Rough figures, taken from calculations and perturbed at random.

Checked the approximate HSE06 pair binding energy for Fermi level at the conduction band minimum (> 0 is attractive) for the Ga(Si)–Hf(Si) center in α-quartz silicon dioxide (P3₂21, no. 154) (remark: Ga_Si–Hf_Si(-1) is lower with its parts further apart) and got -0.35 eV.
We consider a Cu/CdZnTe₂ (001) Schottky contact (remark: this method failed a lab check: a barrier's change between two contacts on one III–V crystal; this method failed a lab check: a barrier's change between two nitrides or other such compounds on Si or Ge), for which the approximate r2SCAN with HSE06 band edges Schottky barrier to the conduction band is about 0.80 eV.
Result for antimony interstitial migration in zircon-type hafnium orthosilicate (singly negative), approximate HSE06 level, migration energy (E_m) parallel to [0 0 1]: 0.34 eV.
Property: valence band step from the top layer to the bottom layer; system: LaOBr on BiOBr (remark: this method failed a lab check: barrier for holes); approximate r2SCAN+rVV10 with HSE06 band edges value: 0.0 eV.
We report the approximate HSE06 migration energy (E_m) parallel to [0 0 1] for phosphorus interstitial migration in α-quartz silicon dioxide (singly positive) (remark: The lowest form's or the saddle's largest moves, in the smaller cell and then in HSE06, add up to over 0.8 Å, so HSE06's value is less sure) as 0.77 eV.
With exchange and correlation described by approximate r2SCAN, the migration energy (E_m) parallel to [0 1 0] for magnesium interstitial migration in orthorhombic yttrium trifluoride (doubly positive) is about 1.43 eV.
This section concerns Nb (110) deposited on KBr (001) (remark: this method failed a lab check: a work of adhesion's change between two substrates), whose interfacial cleavage energy in approximate r2SCAN+rVV10 is 0.69 J/m2.
Our approximate HSE06 estimate of the pair binding energy for neutral defects (> 0 is attractive) for the C(O)–Ta(Hf) center in monoclinic hafnium dioxide is 3.13 eV.
